Estimates, from a fitted model

For each compound: ML-estimated unit-cell parameter a [Å]; ML-estimated thermal conductivity κ [W m⁻¹ K⁻¹]
CaMgNaH₄ (P2₁3, no. 198) is 6.67 3.93
Ti₂Al₃N₄ (P6₃mc, no. 186) is 3.259 14.7
YLiSb (F4̄3m, no. 216) is 5.126 10.0
HoSb₈Os₄ (I4/mmm, no. 139) is 8.31 4.42
SrV₂Ni₂ (I4/mmm, no. 139) is 5.016 9.9
EuBSb₂ (R3̄c, no. 167) is 7.59 5.4
Sr₅Ga₅Pb (P6̄m2, no. 187) is 6.046 8.1
Sc₂BeIr₅P₂ (P4/mbm, no. 127) is 8.88 14.2
TlAg₂GeTe₄ (I4̄2m, no. 121) is 7.23 0.455
Tm₂CdGe₂ (P4/mbm, no. 127) is 7.52 14.8
Cr₂Mg₀.₅Se₄Cu₀.₅ (Fd3̄m, no. 227) is 11.00 2.31
GdCo₃B (Pm3̄m, no. 221) is 3.993 14.3
Sr6Ti4Sm2O17 (P63/mmc) is 5.251 1.89
MnCoAgGa (F4̄3m, no. 216) is 6.114 21.9
GaIO (P4/nmm, no. 129) is 4.263 3.62
NiSnIr₂ (Fm3̄m, no. 225) is 5.835 23.0
Zr₀.₃Hf₀.₇C₀.₈₂ (Fm3̄m, no. 225) is 4.449 33.7
BaNa₂Ta₄O₁₂ (P4/nbm, no. 125) is 6.212 1.86
Sb₄Se₀.₁₅S₂.₈₅ (R3̄m, no. 166) is 4.153 0.80
TlIn3 (I-4m2) is 3.791 52
CsEu₃F₁₀ (P6₃mc, no. 186) is 7.80 2.00
Rh0.45Ir0.55Te1.63 (P-3m1) is 4.041 13.5
YBiB (F4̄3m, no. 216) is 4.617 14.4
K3Mo2O6F3 (P63/mmc) is 6.173 1.43
TlCuHgS2 (I4/mmm) is 4.313 0.56
Ni₃WS₆ (R3, no. 146) is 7.31 3.16
NdAgHgP2 (P-3m1) is 4.269 1.61
Eu₈O₄I₉N₇ (P3m1, no. 156) is 5.700 2.04
Gd3Mg0.5Si0.95Sn0.05S7 (P63) is 10.24 1.02
Al₅CdTl₄ClO₁₅ (P4, no. 75) is 8.92 2.31
Sb₂V₂Sm₂O₃ (I4/mmm, no. 139) is 4.006 2.65
Nd₄MnS₆O (P6₃mc, no. 186) is 9.25 1.36